Machine-learning estimates, not calculations

Calculations on Cu₂GeTe₃ (010) [Imm2] deposited on PbSe (110) [Fm-3m] with ML-estimated r2SCAN+rVV10 (remark: this method failed a lab check: work of separation) yield a work of separation W_sep of 0.73 J/m².
Calculations on HfSiS (001) [P4/nmm] deposited on Ge (100) [Fd-3m] with ML-estimated r2SCAN+rVV10 (remark: this method failed a lab check: work of separation) yield a work of separation W_sep of 0.76 J/m².
With ML-estimated r2SCAN+rVV10, we obtain for Au(001) on Ga-ended Ti2GaC(0001) (211 MAX structure) (remark: this method has passed no lab check, and failed one on pairs that react) a work of separation W_sep of 2.68 J/m².
Calculations on P6/mmm LaGa2(0001) on R-3m RbHoSe2(0001) with ML-estimated r2SCAN+rVV10 (remark: this method failed a lab check: work of separation) yield a work of separation W_sep of 0.65 J/m².